Read every value below as a machine-learned estimate of what the stated method would give, not as a calculation or measurement. Some random noise has been added.

The ML-predicted r2SCAN number for the work of adhesion (energy per area to part the interface into relaxed surfaces, leaving the impurity where the energy is lower) of Cu(001) on TiSi-ended Ti5Si3(0001) (Mn5Si3 structure) with 6.3e14 atoms/cm² of Mn where the two meet (remark: not checked against measurements) is 3.17 J/m².
Modelling an interstitial Zr atom at the interface between Sc and Si(001) (remark: an idealized interface) with ML-predicted r2SCAN, one finds that the interface segregation energy (referenced to the dopant inside the semiconductor, negative if the best interface site attracts it) is -1.6 eV.
The binding energy (drop in energy from two distant neutral defects to one neutral pair) obtained with ML-predicted HSE06 for a complex of one Zn atom in place of a host Ge atom and substitutional Ag on the Ge site at nearest-neighbour separation in SiGe is 0.5 eV.
ML-predicted HSE06 | the Ru-on-Ti substitution and Zr at an interstitial site in adjacent positions in the TiO2 (I41/amd) lattice | neutral-pair binding energy | 4.0 eV
Density functional theory with ML-predicted HSE06 puts the pair binding energy (neutral charge states, negative if unbound) for Au at an interstitial site with Fe at an interstitial site as its nearest neighbour in SiGe, ordered as zinc blende (the real alloy is random) at about 0.69 eV.
Checked the ML-predicted r2SCAN segregation energy (negative when the best interface site is more stable than a site inside the semiconductor) for one Cl atom in an interstitial position at the GdSi/SiGe(110) interface (remark: an idealized interface) and got about -5.35 eV.
Property: association energy (energy released on pairing, with all species neutral); system: Co at a site normally held by Ge as a nearest neighbour of a single Cd atom replacing Ge in SiGe, ordered as zinc blende (the real alloy is random); ML-predicted HSE06 value: 0.7 eV.
For a complex of one vacancy and two Bi and two Te on adjoining lattice sites in Si, ML-predicted HSE06 gives the overall cluster binding energy (all species neutral, positive when more stable than the fully separated parts) as 9.06 eV.
For one Se atom in place of a host N atom in the first coordination shell of one Cl atom in place of a host N atom in wurtzite AlN, ML-predicted HSE06 gives the defect-pair binding energy (all species neutral, positive for attraction) as 0.0 eV.
Result for an interface between ScSi and Ge(110) containing P substituting for Ge (remark: an idealized interface), ML-predicted r2SCAN level, segregation energy: -1.66 eV.
The table lists the ML-predicted r2SCAN dopant segregation energy (positive if the dopant prefers the semiconductor interior to every interface site) for substitutional B at the junction of Yb3Ge5 and Ge(001) (remark: an idealized interface) as -0.64 eV.
Turning to an interface between Nb3Sn (relaxed from COD 1523423) and Si(110) containing the In-on-Si substitution (remark: an idealized interface), the ML-predicted r2SCAN segregation energy (energy change on moving the dopant from inside the semiconductor to its most stable interface site) amounts to -1.1 eV.
